Surrogate-model predictions

1. CoSi2 (110)/rhombohedral LaAlO3 (10-14): ML-r²SCAN+rVV10 (remark: this method failed a lab check: work of separation) work per unit area to separate the interface into two free surfaces 1.71 J m⁻²
2. PdSe2 (001)/orthorhombic SrZrO3 (101): ML-r²SCAN+rVV10 work per unit area to separate the interface into two free surfaces 0.63 J m⁻²
3. I4/mmm VNi3(001) on P-3m1 Sc2C(10-10): ML-r²SCAN+rVV10 work per unit area to separate the interface into two free surfaces 3.07 J m⁻²
4. cubic LaAlO3 (110)/NdRhO3 (100): ML-r²SCAN+rVV10 work per unit area to separate the interface into two free surfaces 3.24 J m⁻²
5. Pd2B (010)/HfGeO4 (001): ML-r²SCAN+rVV10 (remark: this method failed a lab check: work of separation) work per unit area to separate the interface into two free surfaces 0.91 J m⁻²
6. Pm-3m KMgH3(100) on I-4 ZnGa2Se4(001): ML-r²SCAN+rVV10 work per unit area to separate the interface into two free surfaces 1.3 J m⁻²
7. RbErO2 (0001)/TbN (100): ML-r²SCAN+rVV10 work per unit area to separate the interface into two free surfaces 0.15 J m⁻²
8. AuSn (10-11)/SrPd5 (11-21): ML-r²SCAN+rVV10 work per unit area to separate the interface into two free surfaces 2.67 J m⁻²
9. YH2 (111)/β-W (111): ML-r²SCAN+rVV10 work per unit area to separate the interface into two free surfaces 3.15 J m⁻²
10. Pt2Ge (10-10)/NiSb (10-10): ML-r²SCAN+rVV10 work per unit area to separate the interface into two free surfaces 2.05 J m⁻²
11. Ag2O (110)/RuSb2 (010): ML-r²SCAN+rVV10 work per unit area to separate the interface into two free surfaces 1.45 J m⁻²
12. LaCuO3 (01-12)/Cu2ZnSiTe4 (001): ML-r²SCAN+rVV10 (remark: this method failed a lab check: work of separation) work per unit area to separate the interface into two free surfaces 1.12 J m⁻²
13. MoO3 (100)/GaP (100): ML-r²SCAN+rVV10 work per unit area to separate the interface into two free surfaces 0.85 J m⁻²
14. NdSe (100)/Cs (100): ML-r²SCAN+rVV10 work per unit area to separate the interface into two free surfaces 0.34 J m⁻²
15. CuSe2 (101)/Ti (0001): ML-r²SCAN+rVV10 work per unit area to separate the interface into two free surfaces 4.16 J m⁻²
16. monoclinic MoO2 (10-1)/YScO3 (110): ML-r²SCAN+rVV10 (remark: this method failed a lab check: work of separation) work per unit area to separate the interface into two free surfaces 2.01 J m⁻²
17. MnPt (110)/MoSi2 (001): ML-r²SCAN+rVV10 work per unit area to separate the interface into two free surfaces 3.41 J m⁻²
18. Mo3B2 (100)/K2Te (110): ML-r²SCAN+rVV10 (remark: this method failed a lab check: work of separation) work per unit area to separate the interface into two free surfaces 1.23 J m⁻²
19. Nb2Se (001)/hexagonal CdS (10-10): ML-r²SCAN+rVV10 (remark: this method failed a lab check: work of separation) work per unit area to separate the interface into two free surfaces 0.94 J m⁻²
20. P63/mmc Zn(0001) on Pnma MoO3(100): ML-r²SCAN+rVV10 (remark: this method failed a lab check: work of separation) work per unit area to separate the interface into two free surfaces 0.73 J m⁻²
21. TiN (001) on an YTaO4 (−111) substrate: ML-r²SCAN+rVV10 (remark: this method failed a lab check: a work of adhesion's change between two substrates) reversible work per unit area to separate the interface into two free surfaces 1.14 J m⁻²
22. P63mc BeO(11-20) on I-42d AgGaS2(101): ML-r²SCAN+rVV10 work per unit area to separate the interface into two free surfaces 0.37 J m⁻²
23. LaTaO4 (100)/CaZrO3 (100): ML-r²SCAN+rVV10 work per unit area to separate the interface into two free surfaces 1.5 J m⁻²
24. ScPd3 (111)/V2AlC (0001): ML-r²SCAN+rVV10 work per unit area to separate the interface into two free surfaces 4.57 J m⁻²